Rough figures, taken from calculations and perturbed at random

O-vacancy-assisted migration of O-site Cl in θ-Al$_{2}$O$_{3}$ (No. 12) (charge state +3) was studied in approximate r2SCAN, where its E$_{mig}$ along [0 1 0] equals 2.32 eV.